* Na2Sr2Si5O13 (R-3, No. 148): ML-r²SCAN r2SCAN electronic dielectric constant 2.51
* BaPd3Au9 (C2/m, No. 12): ML-r²SCAN free-carrier plasma frequency 4.26 eV
* SrHfO3/NaTaO3 on PbHfO3(001): an ML model of a dielectric-dependent hybrid + SOC (remark: this method failed a lab check) conduction band lineup (second layer measured from the first layer) -2.11 eV
* Rb3HS (Pm-3m, No. 221): ML-r²SCAN+rVV10 formation energy from the elements -0.84 eV/atom
* Mg24Sb3Te4As (C2/m): ML-r²SCAN formation energy from the elements -0.35 eV/atom
* Al32Ge16Te15Se (P-4, No. 81): ML-HSEsol formation energy from the elements -0.27 eV/atom
* crystalline V3WN4 on amorphous HfO2 with 4.5 O/nm² between them: ML-r²SCAN (remark: a learned potential made the glass) work of adhesion W_ad for rigid separation 3.61 J m-2
* Hf3TiO8 (P-1, No. 2), point defect H_i: ML-r²SCAN with HSE06 band edges (remark: further charges may be stable) (0/1−) defect level above the top of the valence band 4.26 eV
* a-InGaTaOx (In:Ga:Ta = 65:25:10): ML-r²SCAN+rVV10 (remark: a learned potential made the glass) E 109 GPa
* amorphous Si73H17N10 at 2.270 g/cm³: ML-r²SCAN (remark: a learned potential made the glass) static relative permittivity ε_r 14.4
* O-terminated diamond (001)/LaRu2 interface: ML-r²SCAN with HSE06 band edges (remark: this method failed a lab check) electron barrier height 3.88 eV
* LaCeCd2NiPd (P3m1, No. 156): ML-PBEsol + SOC bulk resistivity at room temperature 68 μΩ-cm
* CH5N9Br5Cs (P4/nmm): ML-r²SCAN+rVV10 (remark: without LO-TO splitting) top zone-centre optical mode 3724 cm-1
* amorphous Fe57Hf13B30: ML-r²SCAN (remark: a learned potential made the glass) density 8.81 g cm⁻³
* body-centered cubic tantalum metal, Si as a dilute alloying solute: ML-r²SCAN solution energy relative to the elemental solute -0.68 eV
* CaCdAlSiAs (P21, No. 4): ML-HSE06 optical dielectric constant 12.6
* cubic ZnS (110) with a hexagonal Nb2GaC (0001) overlayer: ML-r²SCAN+rVV10 with HSE06 band edges (remark: this method failed a lab check) electron barrier height 0.80 eV
* amorphous Y–As alloy (86 at.% Y and 14 at.% As): ML-r²SCAN with HSE06's shift (remark: a learned potential made the glass; this method failed a lab check) predicted Tauc gap 2.37 eV
* CuZn(110) on KCl(001) (rock salt structure): ML-r²SCAN+rVV10 (remark: this method failed a lab check) work of separation (WoS) 0.29 J m-2
* BaTiO3/La0.5Y0.5ScO3 on SrZr0.75Ge0.25O3(001): an ML model of a dielectric-dependent hybrid + SOC (remark: this method failed a lab check) valence band lineup (first layer measured from the second layer) 0.36 eV
* Cu3O2Cl2 (P21/c, No. 14): ML-r²SCAN and HSE06 optical dielectric constant 4.24
* Mg2Mn9S13 (P-1, No. 2): ML-HSE06 predicted energy gap 0.24 eV
* AuGaSiO5 (P21/c, No. 14): ML-r²SCAN+rVV10 average electron effective mass 3.6 m0
* BaLiRhF6 (P312, No. 149): ML-HSE06 optical dielectric constant 2.25